Machine-learning estimates, not calculations

ML-predicted r2SCAN+rVV10 run on fcc Cu(111)/orthorhombic V3B4(001) finished: ideal work of separation = 3.76 J m-2
ML-predicted r2SCAN+rVV10 run on P4/mmm FePt(001) on P63/mmc ZrNi3(10-10) finished: ideal work of separation = 4.66 J m-2
ML-predicted r2SCAN+rVV10 run on cubic LiBr(100)/α-B6O(10-11) finished: ideal work of separation = 0.93 J m-2
ML-predicted r2SCAN+rVV10 run on orthorhombic Ca2Ge(100)/rhombohedral Fe2O3(0001) finished: ideal work of separation = 3.15 J m-2
ML-predicted r2SCAN+rVV10 run on P-6m2 WN(10-10) on P6/mmm LaGa2(10-11) finished: ideal work of separation = 1.84 J m-2
ML-predicted r2SCAN+rVV10 run on orthorhombic Ca3VN3(001)/tetragonal Ca3BN3(110) finished: ideal work of separation = 1.79 J m-2
ML-predicted r2SCAN+rVV10 run on orthorhombic PdGe(101)/tetragonal Ba2HfS4(001) (remark: this method failed a lab check: work of separation) finished: ideal work of separation = 0.86 J m-2
ML-predicted r2SCAN+rVV10 run on cubic YN(100)/α-Ge3N4(10-10) finished: ideal work of separation = 1.77 J m-2
ML-predicted r2SCAN+rVV10 run on body-centered tetragonal In(110)/cubic PbSe(110) (remark: this method failed a lab check: work of separation) finished: ideal work of separation = 0.63 J m-2
ML-predicted r2SCAN+rVV10 run on pyrite-type PdAs2(110)/hexagonal SrAs(10-10) (remark: this method failed a lab check: work of separation) finished: ideal work of separation = 1.69 J m-2
ML-predicted r2SCAN+rVV10 run on tetragonal Co2B(101)/body-centered tetragonal In(101) finished: ideal work of separation = 2.46 J m-2
ML-predicted r2SCAN+rVV10 run on cubic NaF(100)/tetragonal HgCdTe2(001) [zincblende (100)] finished: ideal work of separation = 0.25 J m-2